# Estimates from a network trained on simulations for known or invented materials

Compound	Symmetry	Method	Density ρ [g cm⁻³]
monoclinic Ge3MoSe5	Pc	ML-HSE06+D3	5.9
tetragonal Be8HgCa7Si16As32	I-4	ML-r2SCANh	4.1
cubic Ca3YO4	Pm-3m	ML-r2SCAN meta-GGA	4.1
Ba2Ag3In4Al	P-62m	ML-r2SCAN meta-GGA	6.6
ZrFe2Sn2	I4/mmm	ML-DFT (PBEsol)	8.4
Cu2InScO5	C2/c	ML-r2SCAN+U	5.7
K2BaSnTe4	I-42m	ML-HSE06 hybrid DFT	4.5
trigonal BaAl6Ga2Cu2W	P312	ML-r2SCAN meta-GGA	5.6
rhombohedral ZnIn7Nb8F48	R-3	ML-DFT (PBEsol)	3.5
tetragonal LaHfMn6W4O21	P42nm	ML-r2SCAN+U	7.2
triclinic In3Te2AsAu6Se12	P1	ML-r2SCAN meta-GGA	6.9
orthorhombic La2Re3B7	Pcca	ML-r2SCAN meta-GGA	10
hexagonal Hf2BiN	P63/mmc	ML-r2SCAN meta-GGA	14
NbI4	Cmc21	ML-r2SCAN+D4	5.4
Li6PuTh2Se9	C2/m	ML-r2SCANh	5.6
hexagonal Ca8FeAu	P-62m	ML-r2SCAN meta-GGA	2.7